Estimated by a model fitted to DFT

compound  system  method  binding energy E_b (positive means attraction) for Fermi energy at the valence band edge [eV]
corundum (Al2O3)  (Sn_Al–Sr_Al) defect complex  ML-estimated HSE06  -0.31